ML-r2SCAN+rVV10 and r2SCAN gives Ta₄I₂O₁₅ (space group P1) an unsigned hydrostatic piezo coefficient dh of 10.2 pC/N.
ML-r2SCAN meta-GGA predicts that AgInAl₄Se₈ (space group C2) has an unsigned hydrostatic piezo coefficient dh of 0.4 pC/N.
ML-r2SCAN meta-GGA gives YPO₃ (space group R3m) an unsigned hydrostatic piezo coefficient dh of 1.2 pC/N.
ML-r2SCAN meta-GGA gives Rb₂B₂H₂SeBr₄ (space group Cmc2₁) an unsigned hydrostatic piezo coefficient dh of 3.3 pC/N.
ML-r2SCAN+rVV10 and r2SCAN gives W18TcS35 (space group P3m1) an unsigned hydrostatic piezo coefficient dh of 0.2 pC/N.
ML-r2SCAN+rVV10 and r2SCAN gives ZnGaSbSe (space group R3m) an unsigned hydrostatic piezo coefficient dh of 0.7 pC/N.
ML-r2SCAN+U and HSE06 predicts that Zn(AsF₆)₂ (space group I-42d) has an unsigned hydrostatic piezo coefficient dh of 0.0 pC/N.
ML-r2SCAN meta-GGA gives PtSi₃P₂ (space group P1) an unsigned hydrostatic piezo coefficient dh of 0.6 pC/N.
ML-r2SCAN+rVV10 and r2SCAN gives In₃AlSb₄ (space group I-42m) an unsigned hydrostatic piezo coefficient dh of 0.0 pC/N.
ML-r2SCAN+rVV10 and r2SCAN predicts that Sn3SSe2 (space group P3m1) has an unsigned hydrostatic piezo coefficient dh of 33.2 pC/N.
ML-r2SCAN+rVV10 and r2SCAN predicts that Zn₃BeSe₄ (space group I-42m) has an unsigned hydrostatic piezo coefficient dh of 0.0 pC/N.
ML-r2SCAN+rVV10 and r2SCAN gives Ga₂AlPS₃ (space group Cm) an unsigned hydrostatic piezo coefficient dh of 2.0 pC/N.